# Values estimated by a neural network for materials that may not exist (not first-principles results)

We ran ML-r²SCAN with spin–orbit coupling on Lu$_{2}$CHF in P3m1 and found that its conduction spin splitting is 0 meV.
We ran ML-r²SCAN with spin–orbit coupling on Na10O3Br4 in I4/mmm and found that its conduction spin splitting is 0 meV.
When C16H13ClINO in P-1 is calculated with ML-r²SCAN with spin–orbit coupling, the conduction spin splitting is 0 meV.
We ran ML-r²SCAN with spin–orbit coupling on C$_{17}$H$_{12}$BrNO$_{2}$ in P$\bar{1}$ and found that its conduction spin splitting is 0 meV.
We ran ML-r²SCAN with spin–orbit coupling on AgMoF5 in C2/c and found that its conduction spin splitting is 0 meV.
We ran ML-r²SCAN with spin–orbit coupling on Ca$_{2}$InGaO$_{5}$ (calcium indium gallium oxide) in Cmc2$_{1}$ and found that its conduction spin splitting is 0 meV.
When MoSeO in P$\bar{3}$m1 is calculated with ML-r²SCAN with spin–orbit coupling, the conduction spin splitting is 0 meV.
We ran ML-r²SCAN with spin–orbit coupling on ordered Na$_{0.5}$Li$_{0.5}$BeCl$_{3}$ in R3 and found that its conduction spin splitting is 0 meV.
When CsKSe in Pnma is calculated with ML-r²SCAN with spin–orbit coupling, the conduction spin splitting is 0 meV.
When BaCd$_{6}$O(AsO$_{4}$)$_{4}$ in R$\bar{3}$m is calculated with ML-r²SCAN with spin–orbit coupling, the conduction spin splitting is 0 meV.
We ran ML-r²SCAN with spin–orbit coupling on CsUPaS$_{6}$ (cesium uranium protactinium sulfide) in I$\bar{4}$2d and found that its conduction spin splitting is 11 meV.
We ran ML-r²SCAN with spin–orbit coupling on NaLiThBr$_{6}$ (sodium lithium thorium bromide) in P$\bar{3}$1c and found that its conduction spin splitting is 0 meV.
We ran ML-r²SCAN with spin–orbit coupling on Ca$_{3}$GaAs$_{3}$ (calcium gallium arsenide) in I4/m and found that its conduction spin splitting is 0 meV.
We ran ML-r²SCAN with spin–orbit coupling on BiCd$_{3}$AlO$_{6}$ (bismuth cadmium aluminum oxide) in R3m and found that its conduction spin splitting is 0 meV.
We ran ML-r²SCAN with spin–orbit coupling on ordered In$_{0.8}$Al$_{0.2}$As in R3m and found that its conduction spin splitting is 0 meV.
When YTiO$_{3}$F in C2/m is calculated with ML-r²SCAN with spin–orbit coupling, the conduction spin splitting is 0 meV.
We ran ML-r²SCAN with spin–orbit coupling on CaSn$_{4}$S$_{5}$ (calcium tin sulfide) in I4/mmm and found that its conduction spin splitting is 0 meV.
We ran ML-r²SCAN with spin–orbit coupling on YAlCO in R-3m and found that its conduction spin splitting is 0 meV.
We ran ML-r²SCAN with spin–orbit coupling on VAg$_{5}$PdSe$_{2}$O$_{7}$ in Pbcm and found that its conduction spin splitting is 0 meV.
When C$_{13}$H$_{20}$Cl$_{2}$O in P$\bar{1}$ is calculated with ML-r²SCAN with spin–orbit coupling, the conduction spin splitting is 0 meV.
When C$_{15}$H$_{14}$N$_{2}$O$_{2}$S in P$\bar{1}$ is calculated with ML-r²SCAN with spin–orbit coupling, the conduction spin splitting is 0 meV.
We ran ML-r²SCAN with spin–orbit coupling on IrAs$_{3}$O$_{9}$ in Cc and found that its conduction spin splitting is 3 meV.
We ran ML-r²SCAN with spin–orbit coupling on C$_{8}$H$_{9}$AlO in P$\bar{1}$ and found that its conduction spin splitting is 0 meV.
We ran ML-r²SCAN with spin–orbit coupling on S$_{21}$H$_{44}$NaP$_{3}$Si$_{2}$ in P1 and found that its conduction spin splitting is 0 meV.
We ran ML-r²SCAN with spin–orbit coupling on Pd$_{2}$MgMnO$_{6}$ (palladium magnesium manganese oxide) in R$\bar{3}$ and found that its conduction spin splitting is 0 meV.
When Si$_{24}$H$_{12}$F$_{8}$Cl$_{2}$N$_{6}$O$_{2}$ in P$\bar{1}$ is calculated with ML-r²SCAN with spin–orbit coupling, the conduction spin splitting is 0 meV.
We ran ML-r²SCAN with spin–orbit coupling on YRuH$_{5}$ (yttrium ruthenium hydride) in Cmcm and found that its conduction spin splitting is 0 meV.
We ran ML-r²SCAN with spin–orbit coupling on C$_{24}$H$_{36}$CoN$_{2}$O$_{8}$ in P1 and found that its conduction spin splitting is 0 meV.
When C13H14Pb3O4As in C2 is calculated with ML-r²SCAN with spin–orbit coupling, the conduction spin splitting is 29 meV.
We ran ML-r²SCAN with spin–orbit coupling on NaNbO$_{3}$ (sodium niobium oxide) in C2/c and found that its conduction spin splitting is 0 meV.
When Cs$_{3}$Ac$_{2}$BiTe$_{6}$ (cesium actinium bismuth telluride) in C2/m is calculated with ML-r²SCAN with spin–orbit coupling, the conduction spin splitting is 0 meV.
We ran ML-r²SCAN with spin–orbit coupling on NaGaWSe4 in P63 and found that its conduction spin splitting is 13 meV.